Machine-learning estimates for known or invented materials.

## Na₂SrTa₂O₇ (I4/mmm), absolute temperature 300 K
ML-r²SCAN+U results
lattice component of thermal diffusivity: 1.6 mm²/s

## YGa₂N₃ (Cc), absolute temperature 300 K
ML-r2SCAN meta-GGA results
lattice component of thermal diffusivity: 6 mm²/s

## SrMg₂V₂O₈ (R3̄), absolute temperature 300 K
ML-r2SCAN meta-GGA results
lattice component of thermal diffusivity: 0.9 mm²/s

## MnScGaS4 (Pnma), at 300 K
ML-r2SCAN meta-GGA results
lattice component of thermal diffusivity: 1.7 mm²/s